C8H2Mg2O6 (R-3) was studied in ML-r²SCAN+rVV10 shifted to the HSE06 gap, where its Abbe number equals 22.6. C₃H₃MgNaO₆ (P2₁3, #198) was studied in ML-r²SCAN+U+rVV10 shifted to the HSE06 gap, where its Abbe number equals 62.6. Ba₃Sr₅Ca₁₀Pb₂Cl₄₀ (P2₁2₁2, #18) was studied in ML-r²SCAN shifted to the HSE06 gap + SOC, where its Abbe number equals 33.7. C₁₂H₁₀I₂N₂S₂ (Cc, #9) was studied in ML-r²SCAN+rVV10 shifted to the HSE06 gap, where its Abbe number equals 13.9. Within ML-r²SCAN shifted to the HSE06 gap, Ho₃Ga₅O₁₂ (P4₂/mbc, #135) is found to have a Abbe number of 49.2. Within ML-r²SCAN+rVV10 shifted to the HSE06 gap, Sr₄Ta₄O₁₃(O₂) (Cm, #8) is found to have a Abbe number of 36.2. Sb₈H₈Cl₂CoN₄ (I4₁22, #98) was studied in ML-r²SCAN+rVV10 shifted to the HSE06 gap, where its Abbe number equals 8.3. Within ML-r²SCAN shifted to the HSE06 gap, RbNdP₄O₁₂ (C2/c, #15) is found to have a Abbe number of 77.